According to an ML model of a dielectric-dependent hybrid + SOC, SrGeO3/NaSbO3 on LaAl0.25Sc0.75O3(001) (remark: this method failed a lab check) has a valence band offset of the first layer with respect to the second layer of 0.85 eV.